A fitted model's guesses for materials that may not exist (not simulated directly):

According to ML-DFT-r2SCAN, the (0001) surface of FrGa3O6 (P63/m) has an adsorption energy E<sub>ads</sub> of Cl at the r2SCAN level of 0.12 eV.
According to an ML model of the study of adsorption in HSE06+D4 (starting from r2SCAN's structures), cubic W<sub>7</sub>La(4 1 1) surface (Im-3m, No. 229) has a hydrogen adsorption energy E<sub>ads</sub> at the HSE06-D4 level of -1.16 eV.
At the ML-DFT-r2SCAN level, the (11-20) surface of Mg6Sc5Ti4Bi2Sb3 (R3m) shows an adsorption energy E<sub>ads</sub> of S at the r2SCAN level of -3.53 eV.
According to ML-DFT-r2SCAN, tetragonal Hf<sub>5</sub>S<sub>4</sub>(1 1 0) surface (I4/m, No. 87) has an adsorption energy E<sub>ads</sub> of H at the r2SCAN level of -0.44 eV.
At the ML-RPBE level, hexagonal NiGa<sub>3</sub>(0001) surface (P6<sub>3</sub>/mmc, No. 194) shows a carbon adsorption energy calculated with the RPBE functional of 3.70 eV.
At the ML-RPBE level, tetragonal Sn<sub>4</sub>ZnPt<sub>15</sub>(1 0 1) surface (P4/mmm, No. 123) shows a nitrogen adsorption energy calculated with the RPBE functional of 0.80 eV.
At the ML model of the study of adsorption in HSE06+D4 (starting from r2SCAN's structures) level, orthorhombic InMgTi<sub>4</sub>(0 1 0) surface (Cmmm, No. 65) shows a nitrogen adsorption energy E<sub>ads</sub> at the HSE06-D4 level of -3.33 eV.
According to an ML model of the study of adsorption in HSE06+D4 (starting from r2SCAN's structures), tetragonal Co<sub>2</sub>CaAs<sub>2</sub>(0 0 1) surface (I4/mmm, No. 139) has a CO adsorption energy (HSE06+D4) of -0.98 eV.
According to ML-RPBE, tetragonal CdPb<sub>2</sub>O<sub>4</sub>(1 0 1) surface (I4<sub>1</sub>/amd, No. 141) has a nitrogen adsorption energy calculated with the RPBE functional of 2.57 eV.
At the ML-RPBE level, trigonal Pt<sub>3</sub>Pd<sub>12</sub>HfSb<sub>16</sub>(01-12) surface (P-3m1, No. 164) shows a sulfur adsorption energy calculated with the RPBE functional of -0.66 eV.
According to ML-RPBE, orthorhombic W<sub>5</sub>AgAl<sub>8</sub>Ti(1 2 0) surface (Cmmm, No. 65) has an oxygen adsorption energy calculated with the RPBE functional of -1.64 eV.
According to an ML model of the study of adsorption in HSE06 (starting from r2SCAN's structures), the (02-21) surface of Ga2AlB3 (P-3) has an adsorption energy E<sub>ads</sub> of OH calculated with the HSE06 hybrid functional of -1.18 eV.
According to ML-RPBE, tetragonal HfN(1 2 1) surface (I4/m, No. 87) has a hydrogen adsorption energy calculated with the RPBE functional of -0.51 eV.
According to ML-RPBE, tetragonal Cu<sub>5</sub>PtPd<sub>2</sub>(1 1 2) surface (I4/mmm, No. 139) has a nitrogen adsorption energy calculated with the RPBE functional of 1.02 eV.
According to ML-RPBE, cubic InBiPt(1 0 0) surface (P2<sub>1</sub>3, No. 198) has a hydrogen adsorption energy calculated with the RPBE functional of 0.03 eV.
According to ML-RPBE, cubic Cr<sub>4</sub>C<sub>3</sub>(1 0 0) surface (Pm-3m, No. 221) has an oxygen adsorption energy calculated with the RPBE functional of -0.49 eV.
According to ML-DFT-r2SCAN, orthorhombic Gd<sub>3</sub>LiO<sub>6</sub>(1 0 1) surface (Pnma, No. 62) has an adsorption energy of CO calculated with the r²SCAN functional of -0.98 eV.
At the ML-DFT-r2SCAN level, monoclinic PbZnSiO<sub>5</sub>(1 0 2) surface (P2<sub>1</sub>/m, No. 11) shows an adsorption energy E<sub>ads</sub> of F at the r2SCAN level of 1.09 eV.
According to an ML model of the study of adsorption in HSE06+D4 (starting from r2SCAN's structures), monoclinic HgAgSe(2 0 1) surface (C2/m, No. 12) has a CO adsorption energy (HSE06+D4) of -0.23 eV.
At the ML model of the study of adsorption in HSE06 (starting from r2SCAN's structures) level, tetragonal ZnGeAs<sub>2</sub>(1 1 0) surface (I-42d, No. 122) shows an adsorption energy E<sub>ads</sub> of CO calculated with the HSE06 hybrid functional of -0.31 eV.
According to ML-DFT-r2SCAN, tetragonal InLiTe<sub>2</sub>(1 0 1) surface (I-42d, No. 122) has an adsorption energy of NH<sub>3</sub> calculated with the r²SCAN functional of -1.15 eV.
At the ML model of the study of adsorption in HSE06 (starting from r2SCAN's structures) level, the (001) surface of Pa3Te (I-4) shows a HSE06-calculated sulfur adsorption energy ΔE_S of -3.14 eV.
At the ML model of the study of adsorption in HSE06+D4 (starting from r2SCAN's structures) level, monoclinic Zr<sub>4</sub>ScN(1 0 0) surface (C2/c, No. 15) shows an oxygen adsorption energy E<sub>ads</sub> at the HSE06-D4 level of -3.88 eV.
At the ML-RPBE level, monoclinic CoRh<sub>3</sub>Si<sub>3</sub>(2 0 -1) surface (C2/m, No. 12) shows an oxygen adsorption energy calculated with the RPBE functional of 0.03 eV.